All values below are estimates from a machine-learned model of what the named method would give, not calculations or measurements. Some random noise has been added.

Going by surrogate HSE06, the binding energy (positive if they attract) (between neutral defects) for Sc on Si's site next to interstitial Al in diamond cubic Si (Fd-3m) should be about 2.2 eV.
If you need the binding energy of the complex (neutral defects, isolated defects minus complex) for an interstitial gold atom complexed with an interstitial silver atom in CuAu-type In₀.₅Ga₀.₅As (alloy in an ordered configuration), surrogate HSE06 gives 0.59 eV.
The work of separation after relaxation for the Mg(0001)/anti-rutile-structured Ti₂N(111) interface with hydrogen at an areal density of 6.2 nm^-2 (remark: this method has passed no lab check, and failed one on pairs that react), according to surrogate r2SCAN+rVV10, is 1.40 J/m^2.
Next is a defect pair of interstitial Mn and interstitial Ru in rutile GeO2, where surrogate HSE06 puts the binding energy (positive if they attract) (between neutral defects) at 0.49 eV.
The capture energy (drop in energy on adding one neutral interstitial to the neutral cluster) for a single lithium interstitial held at a monovacancy with four In substituted in its first shell in Ge (germanium), according to surrogate HSE06, is 0.86 eV.
For AgMg(110) on rhombohedral MoB2-structured MoB₂(101̄4) with 4.3e14 oxygen atoms per square centimetre trapped beneath the film (remark: this method has passed no lab check, and failed one on pairs that react), the separation energy per unit area (after relaxation, impurity kept on the side that minimizes the energy) expected from surrogate r2SCAN+rVV10 is about 1.8 J/m^2.
Method: surrogate r2SCAN; property: interface segregation energy; structure: a single indium atom replacing Si sitting between the YGa₆ film and the Si(001) surface (remark: an idealized interface); value: -1.5 eV.
Surrogate HSE06 | a complex of interstitial Co and F on a lattice site in diamond-cubic germanium (#227) | complex binding energy (neutral defects, positive = bound) | 2.3 eV
The short answer is that the surrogate HSE06 vacancy-dopant cluster binding energy (amount by which the neutral cluster lies below all its isolated neutral parts) for the dopant-decorated vacancy Se3SV in Si is 10.3 eV.
Q: What is the surrogate r2SCAN energy of segregation (dopant at the optimal interface site minus dopant in the semiconductor) for nitrogen substituting for Ge at the V/Ge(001) interface (remark: an idealized interface)? A: about -3.9 eV.
Entry for interstitial Hf neighboring a substitutional Sr impurity at the Si site in β-silicon nitride: surrogate HSE06 E_bind (neutral defects, energy cost of separating the pair) = 9.8 eV.
With surrogate HSE06, the pair binding energy for neutral defects (positive means attraction) for the Co_i–Cu_Si pair in zinc-blende Si0.5Ge0.5 (F-43m, cubic, ordered alloy phase) is about 1.63 eV.
